{"compound": "UTiMn2", "space_group": "Fm-3m", "system": "(331) surface", "method": "ML-DFT (r2SCAN)", "work function Φ [eV]": 3.59}
{"compound": "amorphous SiO2/HfO2 with an oxide layer of 50% B and 50% Nd", "method": "ML-DFT (r2SCAN)", "remark": "a learned potential made the glass; this method failed a lab check; the HfO2 is largely crystalline", "change in threshold voltage [V]": -0.398}
{"compound": "HfMnSi₂", "space_group": "Immm, No. 71", "system": "neutral hafnium-site vacancy, Hf-rich limit", "method": "ML-DFT (r2SCAN)", "E_f [eV]": 3.78}
{"compound": "Ba₂CaMoO₆", "space_group": "P2₁/c, No. 14", "method": "ML-DFT (r2SCAN)", "κ_L (avg., isotopically pure, 300 K, r2SCAN-BTE) [W/(m K)]": 1.59}
{"compound": "C6O2P4F6", "space_group": "P21/c", "system": "(10-2) surface", "method": "ML-r2SCAN+rVV10", "surface energy per unit area [J m⁻²]": 0.13}
{"compound": "Au3Ru on amorphous Al2O3", "method": "ML-DFT (r2SCAN)", "remark": "a learned potential made the glass; this method failed a lab check", "EWF [eV]": 4.97}
{"compound": "In₀.₁₈₇₅Ga₀.₈₁₂₅As₀.₇₅Sb₀.₂₅–AlP₀.₂₅As₀.₇₅ heterointerface grown on GaP(001)", "method": "ML-HSE06 + SOC", "remark": "this method failed a lab check", "barrier height for electrons going from In₀.₁₈₇₅Ga₀.₈₁₂₅As₀.₇₅Sb₀.₂₅ to AlAs₀.₇₅P₀.₂₅ [eV]": -0.16}
{"compound": "CsScO2", "space_group": "Fd-3m", "system": "(111) surface", "method": "ML-DFT (r2SCAN)", "E_vac − E_VBM [eV]": 2.69}
{"compound": "Zr3Pb2C2", "space_group": "R-3m", "method": "ML-DFT (r2SCAN)", "ρ(300 K) [μΩ·cm]": 21.2}
{"compound": "Au₂Mg₅Pt", "space_group": "Pbam, No. 55", "method": "ML-hybrid DFT (HSE06)", "predicted energy band gap [eV]": 0.00}
{"compound": "AuCa₄N₂", "space_group": "Cmcm, No. 63", "method": "ML-DFT (r2SCAN)", "modulus of rigidity (G) [GPa]": 32.7}
{"compound": "CaP₂Ru₄", "space_group": "P4₂/mnm, No. 136", "system": "(201) slab", "method": "ML-DFT (r2SCAN)", "work function Φ [eV]": 4.07}
{"compound": "CsMgNpTe₃", "space_group": "Cmcm, No. 63", "method": "ML-TASK", "predicted energy band gap [eV]": 1.81}
{"compound": "O₁₃Sc₂Sn₄Zn₂", "space_group": "P2₁/m, No. 11", "method": "ML-DFT (r2SCAN)", "bulk modulus B_0 [GPa]": 159}
{"compound": "Ag(111) on top of LiYF₄(101)", "method": "ML-r2SCAN+rVV10 with HSE06 band edges", "Φ_Bn [eV]": 4.19}
{"compound": "AlGaS₅Sr₂", "space_group": "Cmc2₁, No. 36", "system": "neutral strontium-site vacancy, Sr-rich limit", "method": "ML-DFT (r2SCAN)", "E_f [eV]": 7.19}
{"compound": "amorphous lanthanum zirconium oxide (La₀.₅₆Zr₀.₄₄O₁.₇₂)", "method": "ML-r2SCAN+rVV10", "remark": "a learned potential made the glass", "modulus of elasticity [GPa]": 99}
{"compound": "Sc", "space_group": "Im3̄m, No. 229", "system": "migration of the scandium vacancy, path: the easiest", "method": "ML-r2SCAN on a learned potential's paths", "migration energy barrier [eV]": 0.43}
{"compound": "LiMg2GaS4", "space_group": "I-42m", "method": "ML-GW (G0W0@r2SCAN)", "predicted energy band gap [eV]": 5.19}
{"compound": "stack with a mixed oxide of tantalum (50%) and lanthanum (50%) between amorphous SiO₂ and amorphous HfO₂ at a coverage of 10.9×10¹⁴ cations/cm²", "method": "ML-DFT (r2SCAN)", "remark": "a learned potential made the glass; this method failed a lab check; the HfO2 is largely crystalline", "change in threshold voltage [V]": -0.364}
{"compound": "CaGd₂O₅Zn", "space_group": "Pna2₁, No. 33", "system": "(110) slab", "method": "ML-RPBE", "RPBE adsorption energy of O [eV]": 1.65}
{"compound": "Ca₈OSe₄Te₃", "space_group": "R3̄, No. 148", "method": "ML-r2SCAN+rVV10", "κ_L (avg., isotopically pure, 300 K, r2SCAN-BTE) [W/(m K)]": 2.90}
{"compound": "LaO₈Rb₅", "space_group": "P2₁/c, No. 14", "method": "ML-DFT (r2SCAN)", "bulk modulus B_0 [GPa]": 38.2}
{"compound": "Os4Fe5", "space_group": "I4/mmm", "method": "ML-DFT (r2SCAN)", "intraband plasma frequency [eV]": 3.10}